Machine-learning estimates, not calculations

ML-estimated HSE06 gives a nearest-neighbor pair of an extra, interstitial N atom and a Be atom occupying a Hf site in monoclinic HfO2 (remark: shallow levels aren't counted) a 0/-1 ionization level above the VBM of 2.88 eV.